Machine-learning estimates, not calculations

When Br in place of one O atom paired with Ca at a Hf site in monoclinic HfO2 (space group P21/c) is calculated with ML-predicted HSE06, the binding energy of the complex formed via Br_O(+1) + Ca_Hf(0) → Br_O–Ca_Hf(+1) is 1.49 eV.
When the F_C substitutional defect as a nearest neighbour of substitutional O on the Si site in 4H-SiC is calculated with ML-estimated HSE06, the binding energy (attraction positive) for F_C(0) + O_Si(-1) → F_C–O_Si(-1) is 4.32 eV.